# ML estimates for known or invented materials

According to ML-r²SCAN+rVV10, the RuB₂(110) (Pmmn)/CaPtO₃(010) (Cmcm) interface (remark: this method failed a lab check) has a work of separation of 2.97 J/m². According to ML-r²SCAN+rVV10, P21/c Ca3WO6(010) on P42/mmc PtS(101) (remark: this method failed a lab check) has a work of separation of 1.25 J/m². At the ML-r²SCAN+rVV10 level, the Re(101̄0) (P6₃/mmc)/La₂O₃(110) (Ia3̄) interface (remark: this method failed a lab check) shows a work of separation of 1.82 J/m². At the ML-r²SCAN+rVV10 level, the Cu₃Sn(100) (Pmmn)/Ti(0001) (P6₃/mmc) interface (remark: this method failed a lab check) shows a work of separation of 3.68 J/m². At the ML-r²SCAN+rVV10 level, I4/mmm La2O2Te(101) on Pmmn CuTe(001) (remark: this method failed a lab check) shows a work of separation of 0.45 J/m². According to ML-r²SCAN+rVV10, the ZrGeO₄(001) (I4₁/a)/KCl(110) (Fm3̄m) interface (remark: this method failed a lab check) has a work of separation of 0.41 J/m². According to ML-r²SCAN+rVV10, the GaP(100) (F4̄3m)/BaCl₂(100) (Pnma) interface (remark: this method failed a lab check) has a work of separation of 0.62 J/m². According to ML-r²SCAN+rVV10, the TiAl(001) (P4/mmm)/CaP(101̄0) (P6̄2m) interface (remark: this method failed a lab check) has a work of separation of 2.80 J/m². According to ML-r²SCAN+rVV10, the Na(100) (Im3̄m)/WSe₂(0001) (P6₃/mmc) interface (remark: this method failed a lab check) has a work of separation of 0.49 J/m². At the ML-r²SCAN+rVV10 level, the Ge(110) (Fd3̄m)/Ti₅Se₄(110) (I4/m) interface (remark: this method failed a lab check) shows a work of separation of 1.03 J/m². According to ML-r²SCAN+rVV10, the Ca₂PI(101̄1) (R3̄m)/CuGaSe₂(110) (I4̄2d) interface (remark: this method failed a lab check) has a work of separation of 0.46 J/m². At the ML-r²SCAN+rVV10 level, the Mg₂Si(111) (Fm3̄m)/Cu₂WS₄(001) (I4̄2m) interface (remark: this method failed a lab check) shows a work of separation of 0.49 J/m². According to ML-r²SCAN+rVV10, the LaPt₂(110) (Fd3̄m)/PtCoO₂(0001) (R3̄m) interface, lattice match 2 (remark: this method failed a lab check) has a work of separation of 4.75 J/m². According to ML-r²SCAN+rVV10, the CaO₂H₂(0001) (P3̄m1)/SrMg₂Bi₂(0001) (P3̄m1) interface (remark: this method failed a lab check) has a work of separation of 0.61 J/m². According to ML-r²SCAN+rVV10, the TiN(100) (Fm3̄m)/CuTe(001) (Pmmn) interface (remark: this method failed a lab check) has a work of separation of 0.78 J/m². At the ML-r²SCAN+rVV10 level, the V₃Si(100) (Pm3̄n)/ZrTe(101̄1) (P6̄m2) interface (remark: this method failed a lab check) shows a work of separation of 3.14 J/m². At the ML-r²SCAN+rVV10 level, Pnma PdGe(011) on Fm-3m Cu(110), fit 4 (remark: this method failed a lab check) shows a work of separation of 2.62 J/m². At the ML-r²SCAN+rVV10 level, the Ti₂InN(0001) (P6₃/mmc)/Rb₂HgO₂(001) (I4/mmm) interface (remark: this method failed a lab check) shows a work of separation of 0.64 J/m². At the ML-r²SCAN+rVV10 level, the Ar(100) (Fm3̄m)/SnO₂(100) (P4₂/mnm) interface (remark: this method failed a lab check) shows a work of separation of 0.13 J/m². At the ML-r²SCAN+rVV10 level, P-4m2 AlInP2(112) [zincblende (110)] on P-3m1 Tm2O2S(01-11) (remark: this method failed a lab check) shows a work of separation of 0.83 J/m². At the ML-r²SCAN+rVV10 level, Fddd Sc2Se3(001) on F-43m ZnS(110) (remark: this method failed a lab check) shows a work of separation of 0.92 J/m². At the ML-r²SCAN+rVV10 level, the CdS(110) (F4̄3m)/NiFe₂O₄(010) (Imma) [spinel (110)] interface, lattice match 2 (remark: this method failed a lab check) shows a work of separation of 1.20 J/m². According to ML-r²SCAN+rVV10, the BaNiO₃(112̄0) (P6₃/mmc)/WSi₂(001) (I4/mmm) interface, lattice match 2 (remark: this method failed a lab check) has a work of separation of 3.10 J/m². According to ML-r²SCAN+rVV10, the GaF₃(0001) (R3̄c)/PbSe(100) (Fm3̄m) interface (remark: this method failed a lab check) has a work of separation of 0.73 J/m². According to ML-r²SCAN+rVV10, the Cu₆Sn₅(100) (C2/c)/HfZrO₄(102) (P2₁) [ferroelectric hafnia (210)] interface (remark: this method failed a lab check) has a work of separation of 0.97 J/m². At the ML-r²SCAN+rVV10 level, the Au(111) (Fm3̄m)/B₆As(0001) (R3̄m) interface (remark: this method failed a lab check) shows a work of separation of 2.78 J/m². At the ML-r²SCAN+rVV10 level, the B₆P(101̄1) (R3̄m)/MgTi₂O₅(001) (Cmcm) interface (remark: this method failed a lab check) shows a work of separation of 1.68 J/m². At the ML-r²SCAN+rVV10 level, the NdPt₂(111) (Fd3̄m)/Nb₃Au(111) (Pm3̄n) interface (remark: this method failed a lab check) shows a work of separation of 3.89 J/m². According to ML-r²SCAN+rVV10, the SiGe(110) (F4̄3m)/Ca₃PN(110) (Pm3̄m) interface (remark: this method failed a lab check) has a work of separation of 1.39 J/m². According to ML-r²SCAN+rVV10, Cmc21 Al4CO4(110) on Fm-3m SnTe(110), fit 2 (remark: this method failed a lab check) has a work of separation of 0.65 J/m². At the ML-r²SCAN+rVV10 level, the LuNbO₄(110) (C2/c)/LaOS(201) (Cmce) interface (remark: this method failed a lab check) shows a work of separation of 1.26 J/m². According to ML-r²SCAN+rVV10, F-43m GaSb(110) on P63mc InN(11-20), fit 2 (remark: this method failed a lab check) has a work of separation of 1.20 J/m².